Output of a DFT surrogate for possibly hypothetical materials (not first-principles results):

With ML-r²SCAN, we obtain for Cu₂₄GePd₃ (P6₃/mcm) a Drude plasma frequency of 5.55 eV.
With ML-r²SCAN, we obtain for La₈RuIrPd₂ (P2/m) a Drude plasma frequency of 2.37 eV.